Rough figures, taken from calculations and perturbed at random.

Evaluating the CBM of ZrSe₃ relative to La₂Zr₂O₇ for a ZrSe₃(001)/La₂Zr₂O₇(110) heterostructure with approximate r2SCAN+rVV10 with HSE06 band edges gives -4.26 eV.
Q: What is the approximate r2SCAN+rVV10 with HSE06 band edges CBM of AgLaOS relative to BaMoO₄ for an AgLaOS(001)/BaMoO₄(001) heterostructure? A: -0.07 eV.
The CBM of Ag₂SiS₃ relative to Si that approximate r2SCAN+rVV10 with HSE06 band edges assigns to an Ag₂SiS₃(101̄)/Si(111) heterostructure is 0.2 eV.
For the CBM of Zr₃GeO₈ relative to BeO of a Zr₃GeO₈(101)/BeO(112̄0) heterostructure, approximate r2SCAN+rVV10 with HSE06 band edges yields -4.03 eV.
The approximate r2SCAN+rVV10 with HSE06 band edges CBM of BN relative to P₂O₅ for a c-BN(110)/P₂O₅(100) heterostructure is 2.28 eV.
As for a K₂MgH₄(001)/Nd₂O₂S(011̄1) heterostructure (remark: 4f levels left out), the CBM of K₂MgH₄ relative to Nd₂O₂S with approximate r2SCAN+rVV10 with HSE06 band edges comes out at about 1.66 eV.
Note on a Cu₂CdGeTe₄(103)/rhombohedral MoS₂(0001) heterostructure: CBM of Cu₂CdGeTe₄ relative to MoS₂ with approximate r2SCAN+rVV10 with HSE06 band edges is about 0.2 eV.
For a Ga₂S₃(010)/MgSiAs₂(110) heterostructure, the approximate r2SCAN+rVV10 with HSE06 band edges CBM of Ga₂S₃ relative to MgSiAs₂ is 0.45 eV.
The CBM of Sc₂Se₃ relative to Sr₂GeSe₄ obtained with approximate r2SCAN+rVV10 with HSE06 band edges for a Sc₂Se₃(001)/Sr₂GeSe₄(100) heterostructure is about -0.14 eV.
